Estimates, from a fitted model

# ML-estimated electron affinity χ [eV]; ML-estimated mean atomic volume [Å³]
BaK2GeS4, 2.5, 27.4
CH6NGeCl3, 2.9, 14.35
Zn0.4Ba0.6O, 0.77, 17.09
Cs3N, 1.1, 43.8
MgAg2GeS4, 4.3, 22.1
CH5As2SnBr3, 3.6, 19.74
CuHgC4Se4N4, 3.9, 21.0
Ca3AlAs3, 2.5, 24.8